Machine-learning estimates, not calculations

{"formula": "orthorhombic Ta₅B₆(111)/cubic SrSe(100)", "xc": "ML-r2SCAN+rVV10", "remark": "this method failed a lab check: work of separation", "separation work [J m⁻²]": 1.28}
{"formula": "hexagonal close-packed Lu(0001)/cubic LaSe(100)", "xc": "ML-r2SCAN+rVV10", "separation work [J m⁻²]": 1.48}
{"formula": "TiAl(101)/YF₃(111) interface", "xc": "ML-r2SCAN+rVV10", "remark": "this method failed a lab check: a work of adhesion's change between two substrates", "ideal work of separation (W_sep) [J m⁻²]": 0.76}
{"formula": "Pm-3m YMg(110) on P-62m NaO(10-10)", "xc": "ML-r2SCAN+rVV10", "remark": "this method failed a lab check: work of separation", "separation work [J m⁻²]": 4.43}
{"formula": "Li(110)/Ti-terminated PbTiO₃(100) interface", "xc": "ML-r2SCAN+rVV10", "remark": "this method failed a lab check: a work of adhesion's change between two substrates", "ideal work of separation (W_sep) [J m⁻²]": 1.98}
{"formula": "B3 BeTe(110)/rhombohedral SmSI(0001)", "xc": "ML-r2SCAN+rVV10", "separation work [J m⁻²]": 0.17}
{"formula": "Ag(001) on NbB(010) (CrB structure)", "xc": "ML-r2SCAN+rVV10", "remark": "this method has passed no lab check, and failed one on pairs that react", "ideal work of separation (W_sep) [J m⁻²]": 2.76}
{"formula": "orthorhombic BaAg₂(011)/monoclinic TaSb₂(201̄)", "xc": "ML-r2SCAN+rVV10", "separation work [J m⁻²]": 1.3}
{"formula": "orthorhombic PdSi(101)/hexagonal C(0001)", "xc": "ML-r2SCAN+rVV10", "separation work [J m⁻²]": 0.39}
{"formula": "orthorhombic CaAg(001)/α-Ta(110)", "xc": "ML-r2SCAN+rVV10", "separation work [J m⁻²]": 2.18}
{"formula": "α-Tl(101̄0)/tetragonal CuAl₂(101)", "xc": "ML-r2SCAN+rVV10", "separation work [J m⁻²]": 1.22}
{"formula": "trigonal Sb₂Te(0001)/hexagonal ZnS(101̄0) [4H polytype]", "xc": "ML-r2SCAN+rVV10", "remark": "this method failed a lab check: work of separation", "separation work [J m⁻²]": 0.28}
{"formula": "cubic SrTl(110)/face-centered cubic Au(100)", "xc": "ML-r2SCAN+rVV10", "separation work [J m⁻²]": 2.31}
{"formula": "cubic YSe(100)/cubic Mg₂Sn(110)", "xc": "ML-r2SCAN+rVV10", "remark": "this method failed a lab check: work of separation", "separation work [J m⁻²]": 0.74}
{"formula": "P-3m1 NiTe2(0001) on Fm-3m Rh(100)", "xc": "ML-r2SCAN+rVV10", "separation work [J m⁻²]": 2.66}
{"formula": "CsCl-type YAg(110)/cubic YMg(110)", "xc": "ML-r2SCAN+rVV10", "separation work [J m⁻²]": 1.9}
{"formula": "P-3m1 TiS2(0001) on I-42d CdSnAs2(110)", "xc": "ML-r2SCAN+rVV10", "separation work [J m⁻²]": 0.33}
{"formula": "cubic HfC(100)/orthorhombic GaO₂H(100)", "xc": "ML-r2SCAN+rVV10", "remark": "this method failed a lab check: work of separation", "separation work [J m⁻²]": 0.7}
{"formula": "orthorhombic Nb₃B₄(001)/NaCl-type KH(110)", "xc": "ML-r2SCAN+rVV10", "remark": "this method failed a lab check: work of separation", "separation work [J m⁻²]": 1.21}
{"formula": "cubic LaH₂(111)/cubic Rb₂PtCl₆(111)", "xc": "ML-r2SCAN+rVV10", "remark": "this method failed a lab check: work of separation", "separation work [J m⁻²]": 2.06}
{"formula": "cubic FeRh(110)/CrB-type NiB(010)", "xc": "ML-r2SCAN+rVV10", "separation work [J m⁻²]": 3.58}
{"formula": "NaCl-type ErAs(100)/tetragonal AgGaS₂(101)", "xc": "ML-r2SCAN+rVV10", "remark": "this method failed a lab check: work of separation", "separation work [J m⁻²]": 0.93}
{"formula": "P-3m1 PdTe2(0001) on P63/mmc InSe(0001)", "xc": "ML-r2SCAN+rVV10", "remark": "this method failed a lab check: work of separation", "separation work [J m⁻²]": 0.32}
{"formula": "cubic Fe(100)/orthorhombic perovskite SrRuO₃(010)", "xc": "ML-r2SCAN+rVV10", "separation work [J m⁻²]": 4.37}